These calculated values have been blurred a little, so none is exact.

Evaluating the migration barrier (in all three dimensions) for N migration by the interstitial mechanism in GeO2 (P42/mnm, rutile, charge +1) with approximate DFT (r2SCAN) gives about 0.71 eV.
If approximate hybrid DFT (HSE06) is used for Cl migration by the interstitial mechanism in Y3Al5O12 (Ia-3d, garnet, charge +1), the resulting migration barrier (in all three dimensions) is about 1.77 eV.
The approximate hybrid DFT (HSE06) number for the migration barrier (in all three dimensions) of Mg migration by the vacancy mechanism in ZnS (F-43m, zinc-blende, on Zn's site, paired with a vacancy of Zn, charge -2) is 1.4 eV.
We consider Si_i diffusion in CdTe (F-43m, #216, zinc-blende, q = +2), for which the approximate hybrid DFT (HSE06) migration barrier (in all three dimensions) is about 1.10 eV.
Q: What is the approximate DFT (r2SCAN) migration barrier (within the (0 0 1) plane) for Br migration by the interstitial mechanism in WSe2 (P63/mmc, bulk 2H, charge +1)? A: 0.29 eV.
Estimated migration barrier (along [0 1 0]) for P_i diffusion in Ga2O3 (C2/m, #12, β-phase, q = +3) (approximate hybrid DFT (HSE06)): 2.48 eV.
For the migration barrier (along [1 0 0]) of diffusion of Ti-site La via Ti vacancies in TiO2 (I41/amd, #141, anatase, q = -5), approximate hybrid DFT (HSE06) yields about 3.09 eV.
Estimated migration barrier (within the (0 0 1) plane) for Hf_i diffusion in BeO (P63mc, #186, wurtzite, q = +2) (approximate hybrid DFT (HSE06)): 2.2 eV.
For Mn_i diffusion in LaAlO3 (R-3c, #167, rhombohedral, q = +2, unpaired electrons: 3), the approximate DFT (r2SCAN) migration barrier (in all three dimensions) is about 2.2 eV.
Turning to K_i diffusion in ordered In0.5Ga0.5As (P-4m2, #115, ordered zinc-blende, q = +1), the approximate DFT (r2SCAN) migration barrier (in all three dimensions) amounts to 1.02 eV.
Modelling Ti_i diffusion in HfSiO4 (I41/amd, #141, zircon-type, q = +2, unpaired electrons: 2) with approximate hybrid DFT (HSE06), one finds that the migration barrier (along [0 0 1]) is 0.11 eV.
According to approximate DFT (r2SCAN), the migration barrier (in all three dimensions) for diffusion of Zn-site Ni via Zn vacancies in ZnS (F-43m, #216, zinc-blende, q = -2, unpaired electrons: 2) equals 1.19 eV.
The approximate hybrid DFT (HSE06) functional places the migration barrier (in all three dimensions) for diffusion of P-site N via P vacancies in InP (F-43m, #216, zinc-blende, q = +1) at 2.71 eV.
We report the approximate DFT (r2SCAN) migration barrier (in all three dimensions) for diffusion of O-site S via O vacancies in MgO (Fm-3m, #225, rock-salt, q = +2) as about 2.44 eV.
Approximate DFT (r2SCAN) | Cl migration by the vacancy mechanism in Al2O3 (C2/m, θ-phase, on O's site, paired with a vacancy of O, charge +3) | migration barrier (along [0 1 0]) | about 2.39 eV
The migration barrier (along [0 0 1]) that approximate hybrid DFT (HSE06) assigns to Pt migration by the interstitial mechanism in HfSiO4 (I41/amd, zircon-type, charge +2) is 0.76 eV.
The approximate hybrid DFT (HSE06) data give the migration barrier (in all three dimensions) for diffusion of P-site Se via P vacancies in GaP (F-43m, #216, zinc-blende, q = -2) as 3.67 eV.
The approximate hybrid DFT (HSE06) data give the migration barrier (within the (0 0 1) plane) for F_i diffusion in WSe2 (P63/mmc, #194, bulk 2H, q = -1) (remark: r2SCAN's barrier changed by -0.10 eV from the smaller supercell to the larger, so it may not be converged in the cell's size) as 1.7 eV.
